Estimates, from a fitted model

For each compound: ML-estimated band-gap energy [electronvolts]; ML-estimated Debye temperature [kelvin]
Fm-3m PbS0.74Se0.26, 0.33 180
SiO1.98Te0.02, 7.7 560
sodium thallium chloride (Na₀.₈Tl₀.₂Cl) (No. 225), 5.3 230
Cl4 Cs2 I2 S1, 2.2 120
lanthanum aluminum iron oxide (La₀.₉₆Al₀.₇Fe₀.₃O₃), 2.7 540
Cs2HgGe3S8, 2.9 180
Ba₁.₂₅Sr₀.₇₅CoSbO₆, 1.7 390
Ag2 Ge1 S4 Zn1, 2.5 250
Hf1 In3 Rb3 Se7 Te1, 1.9 150
Ga1.66Ag0.34S2.8, 2.9 290
tantalum vanadium palladium sulfide (Ta₀.₈V₁.₂PdS₆), 0.62 260
InSi₀.₁Sn₀.₉Te₃, 0.73 150
Rb₂P₂S₅.₉₈O₀.₀₂, 2.8 170
yttrium aluminum oxide (Y₁₄Al₄O₂₇), 6.2 530
P1.2Sn0.8Pd3S8, 1.9 200
cesium samarium silver selenide (CsSm₂AgSe₄), 1.7 190